Machine-learning estimates for real and hypothetical materials (not first-principles results)

Formula & Functional & Remark & Change in threshold voltage [V] \\
\hline
a-SiO$_2$/a-HfO$_2$ heterostructure with a ternary oxide interlayer of 75 cation% Y and 25 cation% C & ML-r²SCAN & a learned potential made the glass; this method failed a lab check; the HfO2 is largely crystalline & -0.39 \\